Values estimated by a neural network for possibly hypothetical materials (not simulated directly):

At the ML-r2SCAN level, C5H8LiNO4 (P212121) shows a hole effective mass mp* of 9.2 m_0. At the ML-r2SCAN+U+rVV10 level, GeSb2Cl6 (C2) shows a hole effective mass mp* of 2.13 m_0.